Values estimated by a neural network for real and hypothetical materials:

With ML-r2SCAN+rVV10, we obtain for amorphous 37.6Nb2O5–33.3La2O3–29.1HfO2 (mol%) (remark: a learned potential made the glass) a density ρ of 6.05 g/cm³.
Calculations on Ba in Ir at 800 K with ML-DFT-r2SCAN yield a ΔG_seg (bulk → GB) of -2.65 eV.
Calculations on the (11-20) surface of Be3Al2C3 (R3m) (from the bulk band edges) with ML-DFT-r2SCAN yield a valence band maximum below the vacuum level of 4.64 eV.
Calculations on a dilute solid solution of silicon in zinc (P63/mmc, No. 194) with ML-DFT-r2SCAN yield a solution enthalpy referenced to the pure solute element of 0.77 eV.
Calculations on Sr2TeF2 (I4/mmm, No. 139) with ML-DFT-HSE06 yield a high-frequency dielectric constant of 4.07.
Calculations on a (001)-oriented surface of Mg3TeSe2 (Immm, No. 71) with ML-r2SCAN+rVV10 yield a valence band maximum below the vacuum level of 5.24 eV.
With ML-r2SCAN+rVV10, we obtain for SnZn2As3 (P63/mmc, No. 194) an estimated bandgap of 0.00 eV.
Calculations on a (21-34)-oriented surface of Bi6SeO12 (R-3, No. 148) (from the bulk band edges) with ML-DFT-r2SCAN yield a valence band maximum below the vacuum level of 5.49 eV.